Surrogate-model predictions

film of V3B4(001) [Immm] on PbSe(100) [Fm-3m]
functional: ML-predicted r2SCAN+rVV10
remark: this method failed a lab check: work of separation
work of separation: 2.13 J/m²

film of SrS(100) [Fm-3m] on K2PtCl6(100) [Fm-3m]
functional: ML-predicted r2SCAN+rVV10
work of separation: 0.25 J/m²

Ta-ended Ta2AlC(0001)/RuAl(110) interface
functional: ML-predicted r2SCAN+rVV10
remark: this method has passed no lab check, and failed one on pairs that react
work of separation: 5.25 J/m²

film of MoC(10-10) [P-6m2] on HoS(100) [Fm-3m]
functional: ML-predicted r2SCAN+rVV10
work of separation: 2.15 J/m²

film of Cu2MgSiS4(110) [Pmn2_1] on ScN(100) [Fm-3m]
functional: ML-predicted r2SCAN+rVV10
work of separation: 0.61 J/m²

film of PaAs2(001) [P4/nmm] on SrNbO3(010) [Pnma]
functional: ML-predicted r2SCAN+rVV10
work of separation: 1.8 J/m²

film of Mo2B(211) [I4/mcm] on Rh(110) [Fm-3m]
functional: ML-predicted r2SCAN+rVV10
work of separation: 5.36 J/m²

film of AuSn(10-10) [P6_3/mmc] on Nb2Se(001) [C2/m]
functional: ML-predicted r2SCAN+rVV10
work of separation: 1.01 J/m²

film of KF(100) [Fm-3m] on HfPdSn(110) [F-43m]
functional: ML-predicted r2SCAN+rVV10
work of separation: 0.8 J/m²

Fm-3m SrS(100) on P-62m NaO(10-10)
functional: ML-predicted r2SCAN+rVV10
work of separation: 0.92 J/m²

Pm-3m Mg3NF3(100) on P21/c NdSe2(100)
functional: ML-predicted r2SCAN+rVV10
work of separation: 0.87 J/m²

film of DyH2(111) [Fm-3m] on V3Si(100) [Pm-3n]
functional: ML-predicted r2SCAN+rVV10
work of separation: 2.54 J/m²